B<sub>14</sub>Co<sub>36</sub>Fe<sub>36</sub>Mo<sub>14</sub> glass | ML-r2SCAN meta-GGA (remark: a learned potential made the glass) | material density: 8.34 g cm⁻³